Learned estimates of DFT results (not calculations):

compound  theory  remark  W_sep [J/m²]
δ-NbN (100) grown on hexagonal AlN (112̄0)  ML-r2SCAN+rVV10  this method failed a lab check  2.0
cubic BAs (110) grown on tetragonal FeF₂ (101)  ML-r2SCAN+rVV10  this method failed a lab check  1.3